Estimates, from a fitted model

ML-estimated fundamental gap [eV]
La2SnGeB2O10: 4.8
Sr3Mg4Ag6Ge5S20: 2.6
Tl0.72In0.8Sn0.28Se2: 1.7
RbLa0.95Eu0.05S2: 3.6
Cs2Si2Hg3O8: 3.4
Rb3CoHgTe3O10: 2.9
ZrTe1.8Se0.2O8: 3.5
GaSb0.01P0.99: 2.2
Ta3Cl8: 1.2
ZrTeSe3: 0.77
Ca0.1Mg0.9MoO4: 4.7
FeSBr: 1.7
Cd0.5Ba0.5Te: 1.8
Sm4(GeS4)3: 2.5
Li2MnO7V2: 1.9
ZrSb2S6: 1.6